Estimated by a model fitted to DFT

Calculations on TiO$_2$(112) (I4$_1$/amd) on top of ZnSiAs$_2$(100) with ML-estimated r2SCAN+rVV10 yield a work of separation of 0.59 J/m².

With ML-estimated r2SCAN+rVV10, we obtain for KBiS$_2$(10$\bar{1}$4) on top of KLuS$_2$(10$\bar{1}$4) a work of separation of 0.94 J/m².

With ML-estimated r2SCAN+rVV10, we obtain for BaHfN$_2$(001) on top of CaNb$_2$O$_4$(100) a work of separation of 1.07 J/m².

With ML-estimated r2SCAN+rVV10, we obtain for I4/mmm WSi2(001) on R-3m AgScO2(0001) (remark: this method failed a lab check: work of separation) a work of separation of 2.15 J/m².

Calculations on cubic TaN(100) on top of RuAl(100) with ML-estimated r2SCAN+rVV10 yield a work of separation of 5.59 J/m².

Calculations on Hf$_2$Si(211) on top of TiGa$_3$(001) with ML-estimated r2SCAN+rVV10 yield a work of separation of 3.28 J/m².

Calculations on HfB$_2$(11$\bar{2}$0) on top of TbHg(111) with ML-estimated r2SCAN+rVV10 yield a work of separation of 3.23 J/m².

Calculations on MnSb(10$\bar{1}$0) on top of Ti$_8$Se$_3$(20$\bar{1}$) with ML-estimated r2SCAN+rVV10 yield a work of separation of 2.84 J/m².

Calculations on R-3m Bi(0001) on P-3m1 Rb2PtC2(11-20) with ML-estimated r2SCAN+rVV10 (remark: this method failed a lab check: work of separation) yield a work of separation of 0.57 J/m².

Calculations on Mo$_2$GaC(0001) on top of AlAs(111)A with ML-estimated r2SCAN+rVV10 (remark: this method failed a lab check: work of separation) yield a work of separation of 2.79 J/m².

Calculations on Au(111) on top of CoPt(101) with ML-estimated r2SCAN+rVV10 yield a work of separation of 2.78 J/m².

With ML-estimated r2SCAN+rVV10, we obtain for Im-3m Na(100) on Pm-3m ScAl3(110) a work of separation of 0.89 J/m².

With ML-estimated r2SCAN+rVV10, we obtain for CoGe(110) on top of TiGe$_2$(111) a work of separation of 2.91 J/m².

Calculations on RuAl$_2$(001) on top of Te$_2$O$_5$(001) with ML-estimated r2SCAN+rVV10 yield a work of separation of 1.79 J/m².

Calculations on P-62m TaN(11-20) on P-6m2 ZrTe(10-10) with ML-estimated r2SCAN+rVV10 yield a work of separation of 0.4 J/m².

With ML-estimated r2SCAN+rVV10, we obtain for TiRe(111) on top of AcH$_2$(111) a work of separation of 3.15 J/m².